Estimates from a network trained on simulations for materials that may not exist (not first-principles results):

Task: estimate the ML-DFT-r2SCAN result for Ti8V3Ni4IrW12 [C2/m].
Answer: DOS at the Fermi level 0.70 per eV per atom

Q: What does ML-DFT-r2SCAN give for monoclinic CuMnMgGeSe2S2 [C2, no. 5]?
A: The ΣI_IR is 1931 km/mol.

Q: What does ML-DFT-r2SCAN give for tetragonal RhIr5TiTa5 [P-4m2, no. 115]?
A: The ε_2 at 1.25 eV excluding the intraband (Drude) term is 16.7.

Q: What does ML-r2SCAN+rVV10 give for SiSb3Te6 [P21/m]?
A: The E_coh is 2.86 eV atom⁻¹.

Task: estimate the ML-DFT-r2SCAN result for monoclinic Cr11NiS16 [C2/m, no. 12].
Answer: elastic stiffness C11 153 GPa

Task: estimate the ML-DFT-HSE06 result for the (11-1) surface of Mg5ZnTe5S [P1] (from the bulk band edges).
Answer: electron affinity 3.22 eV

Task: estimate the ML-DFT-r2SCAN result for tetragonal GaAlZn5 [P4/mmm, no. 123].
Answer: real permittivity ε′ at 633 nm -34.6

Task: estimate the ML-r2SCAN+rVV10 result for monoclinic Cr10H5Ag2N3O4 [Cc, no. 9].
Answer: predicted direct-gap volume deformation potential a_V 1.25 eV

Q: What does ML-DFT-r2SCAN give for Zr2Rh3Ga2 [C2/m]?
A: The Im(ε) at 633 nm is 18.9.

Task: estimate the ML-DFT-r2SCAN result for cubic Al2Ca3Na2F14 [I213, no. 199] (at 300 K).
Answer: lattice thermal diffusivity 0.45 mm²/s

Q: What does ML-DFT-r2SCAN give for ScIr3Sn7 [R-3c]?
A: The ε_2 at 2 eV excluding the intraband (Drude) term is 24.1.

Task: estimate the ML-r2SCAN+rVV10 result for orthorhombic Sr2P2Se6 [Cccm, no. 66].
Answer: Debye velocity 2.09 km/s

Task: estimate the ML-r2SCAN+rVV10 result for orthorhombic B4WO9 [Pmc21, no. 26].
Answer: atomic volume 11.1 Å³ per atom

Q: What does ML-DFT-r2SCAN give for rhombohedral Zr3Ca2O8 [R-3m, no. 166]?
A: The energy offset between the first and second valence bands is 0.059 eV.

Task: estimate the ML-DFT-r2SCAN result for orthorhombic Ir3TiSc2Ge3 [Amm2, no. 38].
Answer: elastic stiffness C66 104.3 GPa

Q: What does ML-r2SCAN+rVV10 give for orthorhombic ordered SrSe0.8S0.2 [Cmme, no. 67] (at 300 K)?
A: The percentage contribution of four-phonon processes to the scattering of heat-carrying phonons is 11.1.

Q: What does ML-r2SCAN with HSE06 band edges give for a Cu substitutional on Te (CuTe) in monoclinic RuSbTe [P21/c, no. 14] (in the growth that favours it most) (remark: further charges may be stable)?
A: The ΔE_f(q = 0) with the Fermi energy at the VBM is 2.18 eV.

Q: What does ML-DFT-HSE06 give for monoclinic Bi2Mg3AcRb9Se12 [C2, no. 5]?
A: The predicted minimum direct band gap is 3.11 eV.

Task: estimate the ML-DFT-r2SCAN result for monoclinic SnGaRhCa [P2, no. 3].
Answer: Debye velocity 2.40 km/s

Task: estimate the ML-r2SCAN+rVV10 result for Ba2BiAsS2 [I4/mmm].
Answer: Young's modulus of elasticity 66 GPa

Task: estimate the ML-r2SCAN+rVV10 result for tetragonal Ag3Ga9Tl6Al9As2 [P4mm, no. 99].
Answer: real permittivity ε′ at 633 nm -20.0

Task: estimate the ML-r2SCAN+rVV10 result for rhombohedral SnTlY2La6Te12 [R-3m, no. 166].
Answer: product of bulk resistivity and mean free path (ρ_0λ) along the optimal axis 80 ×10⁻¹⁶ Ω m²

Q: What does ML-DFT-r2SCAN give for rhombohedral Rh2Mo6V6Ta [R3m, no. 160]?
A: The ε_2 at 0.75 eV excluding the intraband (Drude) term is 88.

Q: What does ML-DFT-r2SCAN give for tetragonal Mn2TiSi2 [I4/mmm, no. 139]?
A: The maximum local spin magnetic moment μ_spin within a sphere is 2.33 μB.